## SrPd5(0001) [P6/mmm]/SrAgP(10-10) [P6_3/mmc] interface
ML-r2SCAN+rVV10 with HSE06 band edges results
remark: this method failed a lab check
Schottky barrier to the conduction band: 1.0 eV

## I4/mcm Ta2Ni(211) on R-3m CuFeO2(11-20)
ML-r2SCAN+rVV10 with HSE06 band edges results
remark: this method failed a lab check
Schottky barrier to the conduction band: 0.8 eV

## Rh(100) [Fm-3m]/BaTiO3(110) [P4mm] interface
ML-r2SCAN+rVV10 with HSE06 band edges results
remark: this method failed a lab check
Schottky barrier to the conduction band: 0.2 eV

## Co2MnGe(100) [Fm-3m]/K2O(111) [Fm-3m] interface
ML-r2SCAN+rVV10 with HSE06 band edges results
remark: this method failed a lab check
Schottky barrier to the conduction band: 2.0 eV